Output of a DFT surrogate for possibly hypothetical materials (not calculations):

Calculations on glassy Te0.71Si0.29 with ML-r2SCAN+rVV10 (remark: a learned potential made the glass) yield a formation energy of 0.0 eV/atom.

Calculations on glassy silicon boron oxynitride (Si0.76B0.24O0.578N0.868) with ML-r2SCAN+rVV10 (remark: a learned potential made the glass) yield a formation energy of -1.7 eV/atom.

With ML-r²SCAN, we obtain for melt-quenched amorphous Fe0.44B0.29Co0.27 (remark: a learned potential made the glass) a formation energy of 0.0 eV/atom.

Calculations on glassy Si0.85W0.11La0.04Ox with ML-r2SCAN+rVV10 (remark: a learned potential made the glass) yield a formation energy of -2.9 eV/atom.